Al0.1875Ga0.8125As0.8125P0.1875/Si0.625Ge0.375, strained to InP (001)
functional: ML-HSE06+SOC
remark: this method failed a lab check
conduction-band offset (Si0.625Ge0.375 minus Al0.1875Ga0.8125As0.8125P0.1875): -0.44 eV

AlAs0.25P0.75/Al0.9375Ga0.0625As, strained to GaP0.9375Sb0.0625 (001)
functional: ML-HSE06+SOC
remark: this method failed a lab check
conduction-band offset (Al0.9375Ga0.0625As minus AlAs0.25P0.75): 0.15 eV

In0.5Ga0.5P/Hg0.5Mg0.5S0.875Te0.125, strained to InP (110)
functional: ML-HSE06+SOC
remark: this method failed a lab check
conduction-band offset (Hg0.5Mg0.5S0.875Te0.125 minus In0.5Ga0.5P): -0.28 eV

InAs0.8125Sb0.1875/InAs0.875P0.125, strained to InP (001)
functional: ML-HSE06+SOC
remark: this method failed a lab check
conduction-band offset (InAs0.875P0.125 minus InAs0.8125Sb0.1875): 0.02 eV

Al0.875Ga0.125Sb/InAs, strained to InP (110)
functional: ML-HSE06+SOC
remark: this method failed a lab check
conduction-band offset (InAs minus Al0.875Ga0.125Sb): -0.82 eV

Zn0.25Cd0.75Se/In0.625Ga0.375P, strained to InP (001)
functional: ML-HSE06+SOC
remark: this method failed a lab check
conduction-band offset (In0.625Ga0.375P minus Zn0.25Cd0.75Se): 0.31 eV

In0.3125Ga0.6875As/In0.1875Al0.75Ga0.0625As0.6875Sb0.3125 on GaAs(001)
functional: ML-HSE06+SOC
remark: this method failed a lab check
conduction-band offset (In0.1875Al0.75Ga0.0625As0.6875Sb0.3125 minus In0.3125Ga0.6875As): 0.43 eV

AlAs/AlAs0.9375P0.0625, strained to GaAs (001)
functional: ML-HSE06+SOC
remark: this method failed a lab check
conduction-band offset (AlAs0.9375P0.0625 minus AlAs): -0.02 eV

GaSb/In0.5625Al0.3125Ga0.125As0.5Sb0.5, strained to AlAs0.25Sb0.75 (001)
functional: ML-HSE06+SOC
remark: this method failed a lab check
conduction-band offset (In0.5625Al0.3125Ga0.125As0.5Sb0.5 minus GaSb): -0.30 eV

In0.4375Al0.5625As0.875P0.125/Hg0.1875Zn0.8125S0.5Se0.5, strained to GaAs (001)
functional: ML-HSE06+SOC
remark: this method failed a lab check
conduction-band offset (Hg0.1875Zn0.8125S0.5Se0.5 minus In0.4375Al0.5625As0.875P0.125): -0.49 eV

CdSe/In0.125Ga0.875Sb, strained to InAs (001)
functional: ML-HSE06+SOC
remark: this method failed a lab check
conduction-band offset (In0.125Ga0.875Sb minus CdSe): 0.58 eV

Cd0.4375Mg0.5625S0.8125Te0.1875/Hg0.0625Cd0.8125Mg0.125S0.8125Se0.1875, strained to InP (001)
functional: ML-HSE06+SOC
remark: this method failed a lab check
conduction-band offset (Hg0.0625Cd0.8125Mg0.125S0.8125Se0.1875 minus Cd0.4375Mg0.5625S0.8125Te0.1875): -0.64 eV

GaAs0.125P0.875/In0.5Al0.0625Ga0.4375As0.3125P0.6875, strained to GaAs (001)
functional: ML-HSE06+SOC
remark: this method failed a lab check
conduction-band offset (In0.5Al0.0625Ga0.4375As0.3125P0.6875 minus GaAs0.125P0.875): -0.04 eV

In0.6875Ga0.3125P/CdSe, strained to GaSb (001)
functional: ML-HSE06+SOC
remark: this method failed a lab check
conduction-band offset (CdSe minus In0.6875Ga0.3125P): -0.15 eV

Si0.09375Ge0.90625/In0.6875Al0.1875Ga0.125As0.8125Sb0.1875 on AlAs(001)
functional: ML-HSE06+SOC
remark: this method failed a lab check
conduction-band offset (In0.6875Al0.1875Ga0.125As0.8125Sb0.1875 minus Si0.09375Ge0.90625): -0.25 eV

ZnS0.6875Te0.3125/Al0.875Ga0.125As0.875Sb0.125, strained to GaSb (001)
functional: ML-HSE06+SOC
remark: this method failed a lab check
conduction-band offset (Al0.875Ga0.125As0.875Sb0.125 minus ZnS0.6875Te0.3125): 0.26 eV

Al0.0625Ga0.9375Sb/Al0.6875Ga0.3125Sb, strained to InAs (001)
functional: ML-HSE06+SOC
remark: this method failed a lab check
conduction-band offset (Al0.6875Ga0.3125Sb minus Al0.0625Ga0.9375Sb): 0.37 eV

In0.375Ga0.625As0.4375P0.5625/In0.125Al0.875P on GaP(001)
functional: ML-HSE06+SOC
remark: this method failed a lab check
conduction-band offset (In0.125Al0.875P minus In0.375Ga0.625As0.4375P0.5625): -0.31 eV

InP0.5625Sb0.4375/In0.25Al0.75As0.5Sb0.5, strained to InP (001)
functional: ML-HSE06+SOC
remark: this method failed a lab check
conduction-band offset (In0.25Al0.75As0.5Sb0.5 minus InP0.5625Sb0.4375): 0.67 eV

In0.25Ga0.75As0.1875P0.8125/AlAs0.625Sb0.375, strained to InP (001)
functional: ML-HSE06+SOC
remark: this method failed a lab check
conduction-band offset (AlAs0.625Sb0.375 minus In0.25Ga0.75As0.1875P0.8125): 0.36 eV

In0.125Al0.75Ga0.125As/Si0.9375Sn0.0625, strained to Ge (110)
functional: ML-HSE06+SOC
remark: this method failed a lab check
conduction-band offset (Si0.9375Sn0.0625 minus In0.125Al0.75Ga0.125As): -0.44 eV

MgS0.3125Te0.6875/Al0.3125Ga0.6875Sb, strained to ZnTe (110)
functional: ML-HSE06+SOC
remark: this method failed a lab check
conduction-band offset (Al0.3125Ga0.6875Sb minus MgS0.3125Te0.6875): -0.22 eV

Zn0.25Cd0.5Mg0.25S/In0.125Al0.75Ga0.125P, strained to Ge (110)
functional: ML-HSE06+SOC
remark: this method failed a lab check
conduction-band offset (In0.125Al0.75Ga0.125P minus Zn0.25Cd0.5Mg0.25S): 0.32 eV

Al0.875Ga0.125As0.375Sb0.625/In0.8125Al0.0625Ga0.125P, strained to GaAs (001)
functional: ML-HSE06+SOC
remark: this method failed a lab check
conduction-band offset (In0.8125Al0.0625Ga0.125P minus Al0.875Ga0.125As0.375Sb0.625): -0.11 eV

AlAs/In0.4375Al0.5625As0.8125Sb0.1875 on InP(001)
functional: ML-HSE06+SOC
remark: this method failed a lab check
conduction-band offset (In0.4375Al0.5625As0.8125Sb0.1875 minus AlAs): 0.01 eV

Si0.9375Ge0.03125Sn0.03125/Si0.25Ge0.75, strained to Si0.5Ge0.5 (001)
functional: ML-HSE06+SOC
remark: this method failed a lab check
conduction-band offset (Si0.25Ge0.75 minus Si0.9375Ge0.03125Sn0.03125): 0.49 eV

In0.4375Ga0.5625As/In0.4375Al0.125Ga0.4375P, strained to GaP (001)
functional: ML-HSE06+SOC
remark: this method failed a lab check
conduction-band offset (In0.4375Al0.125Ga0.4375P minus In0.4375Ga0.5625As): 0.38 eV

In0.5625Ga0.4375As/Al0.0625Ga0.9375As on GaSb(001)
functional: ML-HSE06+SOC
remark: this method failed a lab check
conduction-band offset (Al0.0625Ga0.9375As minus In0.5625Ga0.4375As): 0.18 eV

Cd0.5Mg0.5Te/CdTe on ZnTe(001)
functional: ML-HSE06+SOC
remark: this method failed a lab check
conduction-band offset (CdTe minus Cd0.5Mg0.5Te): -0.46 eV

Al0.4375Ga0.5625Sb/Al0.75Ga0.25Sb, strained to AlSb (001)
functional: ML-HSE06+SOC
remark: this method failed a lab check
conduction-band offset (Al0.75Ga0.25Sb minus Al0.4375Ga0.5625Sb): 0.17 eV

GaSb/In0.8125Al0.1875As, strained to GaP0.9375Sb0.0625 (001)
functional: ML-HSE06+SOC
remark: this method failed a lab check
conduction-band offset (In0.8125Al0.1875As minus GaSb): -0.32 eV

In0.0625Al0.9375N/Mg0.25Cd0.0625Zn0.6875O on GaN(0001)
functional: ML-HSE06+SOC
remark: this method failed a lab check
conduction-band offset (Mg0.25Cd0.0625Zn0.6875O minus In0.0625Al0.9375N): -1.21 eV